# Properties predicted by machine learning (not first-principles results)

ML-HSE06, on the structure from r2SCAN run on B₃LuO₆ (space group C2/m, monoclinic) finished: electronic contribution to the dielectric constant = 2.8
ML-HSE06 hybrid DFT run on CdCs₂F₁₀Sb₂ (space group C2/m, monoclinic) finished: electronic contribution to the dielectric constant = 2.4
ML-HSE06 hybrid DFT run on InO₂₄P₆Sb₃ (space group Pc, monoclinic) finished: electronic contribution to the dielectric constant = 2.7
ML-r2SCAN and r2SCAN+rVV10 run on As₂Bi₅Li₁₁Si₅Ti (space group Cm, monoclinic) finished: electronic contribution to the dielectric constant = 16
ML-r2SCAN and r2SCAN+rVV10 run on AsBi₂Cs₈K₄P (space group P6̄m2, hexagonal) finished: electronic contribution to the dielectric constant = 6.3
ML-r2SCAN and HSE06 run on Cu2(PO4)Cl (space group C2/c) finished: electronic contribution to the dielectric constant = 3.5
ML-HSE06 hybrid DFT run on B₃O₆Pr (space group C2/c, monoclinic) finished: electronic contribution to the dielectric constant = 3.0
ML-r2SCAN meta-GGA run on BiCsO₁₂P₄ (space group P2₁, monoclinic) finished: electronic contribution to the dielectric constant = 2.8
ML-HSE06 hybrid DFT run on AsBaOSbSr₃ (space group I4mm, tetragonal) finished: electronic contribution to the dielectric constant = 6.9
ML-HSE06 hybrid DFT run on RbBe2(BO3)F2 (space group R32) finished: electronic contribution to the dielectric constant = 2.1
ML-HSE06 hybrid DFT run on HfO₉RaSi₃ (space group P6̄c2, hexagonal) finished: electronic contribution to the dielectric constant = 2.7
ML-r2SCAN meta-GGA run on FrLiS (space group P4/nmm, tetragonal) finished: electronic contribution to the dielectric constant = 4.0
ML-r2SCAN meta-GGA run on CuS₄WY (space group I222, orthorhombic) finished: high-frequency dielectric constant ε∞ (r2SCAN) = 9
ML-r2SCAN and r2SCAN+rVV10 run on Ge₂HgMoO₄Se₂ (space group P2₁, monoclinic) finished: electronic contribution to the dielectric constant = 6.2
ML-r2SCAN meta-GGA run on GaSe₂Zn (space group Pmn2₁, orthorhombic) finished: electronic contribution to the dielectric constant = 7.1
ML-HSE06 hybrid DFT run on Bi₃LuO₆ (space group Ima2, orthorhombic) finished: electronic contribution to the dielectric constant = 5.1